# Estimates from a network trained on simulations for materials that may not exist (not simulated directly)

We ran ML-r²SCAN on Zr₆NiRu₅ (Immm) and found that its bulk modulus B0 is 183 GPa.